Rb2CdP2O7 (C2/c), 300 K / ML-DFT-r2SCAN / thermal-conductivity-weighted median phonon group velocity: 2.2 km/s
Sr2ScInS5 (Cmc21), 300 K / ML-r2SCAN+rVV10 / thermal-conductivity-weighted median phonon group velocity: 2.2 km/s
CdIn4P4Se (R3m), 300 K / ML-r2SCAN+rVV10 / thermal-conductivity-weighted median phonon group velocity: 2.0 km/s
SrHI (P4/nmm), 300 K / ML-r2SCAN+rVV10 / thermal-conductivity-weighted median phonon group velocity: 1.6 km/s
CdCr2Se4 (P1), 300 K / ML-r2SCAN+U / thermal-conductivity-weighted median phonon group velocity: 2.2 km/s
Pb2InGeS5 (Pm), at 300 K / ML-r2SCAN+rVV10 / thermal-conductivity-weighted median phonon group velocity: 1.5 km/s
YKTe2O8 (I-4), 300 K / ML-DFT-r2SCAN / thermal-conductivity-weighted median phonon group velocity: 2.4 km/s
K2PdN2 (P-3m1), 300 K / ML-DFT-r2SCAN / thermal-conductivity-weighted median phonon group velocity: 3.2 km/s
CuGePS (R3m), at 300 K / ML-r2SCAN+rVV10 / thermal-conductivity-weighted median phonon group velocity: 2.9 km/s
Cs3As6P (P41), 300 K / ML-DFT-r2SCAN / thermal-conductivity-weighted median phonon group velocity: 1.06 km/s
Sm2O3 (P-1), 300 K / ML-DFT-r2SCAN / thermal-conductivity-weighted median phonon group velocity: 2.7 km/s
Si3IrF16 (Fdd2), 300 K / ML-DFT-r2SCAN / thermal-conductivity-weighted median phonon group velocity: 1.8 km/s